Estimates for ideal, clean interfaces

Crystal & Functional & Remark & Work of separation [J/m²] \\
\hline
film of Tc(10-10) [P6_3/mmc] on Ru(10-11) [P6_3/mmc] & ML-r2SCAN+rVV10 & - & 5.65 \\
I4/mmm In(001) on P63/m Nb3S4(10-10) & ML-r2SCAN+rVV10 & - & 1.47 \\
film of YAg(110) [Pm-3m] on AuSn(10-11) [P6_3/mmc] & ML-r2SCAN+rVV10 & - & 2.31 \\
I4/mmm TaNi2(001) on P-3m1 SrMg2Bi2(10-11) & ML-r2SCAN+rVV10 & this method failed a lab check: work of separation & 1.76 \\
Fm-3m Co2MnAl(110) on I4/mmm MoSi2(110) & ML-r2SCAN+rVV10 & - & 4.03 \\
P4/nmm Ta2Se(001) on Fd-3m Ti2C(110) & ML-r2SCAN+rVV10 & - & 1.77 \\
film of VN(100) [Fm-3m] on Pt2Si3(0001) [P6_3/mmc] & ML-r2SCAN+rVV10 & - & 1.58 \\
I-42m V3S(110) on Pnma MoGe2(001) & ML-r2SCAN+rVV10 & - & 3.2 \\
P63/mmc YSF(10-10) on Pm-3m KTaO3(110) & ML-r2SCAN+rVV10 & - & 1.22 \\
film of ZnSnF6(01-12) [R-3] on GaN(11-20) [P6_3mc] & ML-r2SCAN+rVV10 & - & 1.5 \\
film of CuAu(001) [P4/mmm] on B13C2(01-15) [R-3m] & ML-r2SCAN+rVV10 & - & 3.46 \\
film of PdSi(111) [Pnma] on Pr2O3(0001) [P-3m1] & ML-r2SCAN+rVV10 & this method failed a lab check: work of separation & 1.37 \\
film of Cu2SnTe3(121) [Imm2] on CaAg(001) [Cmcm] & ML-r2SCAN+rVV10 & - & 1.53 \\
V-terminated V3Si(111) covered by Ni(001) & ML-r2SCAN+rVV10 & this method has passed no lab check, and failed one on pairs that react & 4.77 \\
P4/mmm Ba2Nb5O9(001) on I4/mmm K2UO4(001) & ML-r2SCAN+rVV10 & this method failed a lab check: work of separation & 1.99 \\
Pm-3m YPt3(110) on Cmcm Nb2B3(010) & ML-r2SCAN+rVV10 & - & 4.75 \\
film of Sn(101) [I4_1/amd] on Nb3Au(110) [Pm-3n] & ML-r2SCAN+rVV10 & - & 3.35 \\
Mo2C(111) covered by Pb(111) & ML-r2SCAN+rVV10 & this method has passed no lab check, and failed one on pairs that react & 2.1 \\
film of HfMo2(110) [Fd-3m] on TiRu(110) [Pm-3m] & ML-r2SCAN+rVV10 & - & 5.06 \\
film of Nb5Si3(110) [I4/mcm] on GaF3(01-12) [R-3c] & ML-r2SCAN+rVV10 & this method failed a lab check: work of separation & 1.94 \\
film of Sr2Ta2O7(010) [Cmcm] on BiFeO3(11-20) [R3c] & ML-r2SCAN+rVV10 & - & 1.35 \\
film of CoF2(100) [P4_2/mnm] on ZnS(110) [F-43m] & ML-r2SCAN+rVV10 & - & 0.51 \\
I-43d Y2C3(100) on Im-3m Nb(110) & ML-r2SCAN+rVV10 & - & 2.84 \\
Im-3m Ta(110) on P-3m1 Nd2O2S(0001) & ML-r2SCAN+rVV10 & this method failed a lab check: work of separation & 1.88 \\
film of MoSi2(110) [I4/mmm] on K2PdCl6(111) [Fm-3m] & ML-r2SCAN+rVV10 & this method failed a lab check: work of separation & 1.2 \\
film of Ru2Si(010) [Pnma] on Sc4C3(100) [I-43d] & ML-r2SCAN+rVV10 & this method failed a lab check: work of separation & 3.24 \\
film of TiN(100) [Fm-3m] on Ca3SnO(100) [Pm-3m] & ML-r2SCAN+rVV10 & this method failed a lab check: work of separation & 0.74 \\
film of NiSi(001) [Pnma] on TmAu(100) [Pm-3m] & ML-r2SCAN+rVV10 & - & 3.74 \\
film of Dy2O2Te(103) [I4/mmm] on InGaAs2(100) [P-4m2] [zincblende (110)] & ML-r2SCAN+rVV10 & - & 0.65 \\
film of NbSi2(10-10) [P6_222] on Li2Te(111) [Fm-3m] & ML-r2SCAN+rVV10 & this method failed a lab check: work of separation & 0.97 \\
film of TiIr3(100) [Pm-3m] on La2Si2O7(011) [P2_1/c] & ML-r2SCAN+rVV10 & this method failed a lab check: work of separation & 1.41 \\
Pca21 ZrO2(110) on P4/mbm RbAlF4(001) & ML-r2SCAN+rVV10 & - & 0.4 \\